Predictions of a model fitted to DFT for possibly hypothetical materials (not calculations)

When the (112) surface of NaBa2LaTi4O12 (I4/mmm) is calculated with ML-r²SCAN, the ionization potential is 6.02 eV. We ran ML-r²SCAN+rVV10 on Cs2PtI3Cl (P2_1) and found that its estimated band gap is 1.87 eV.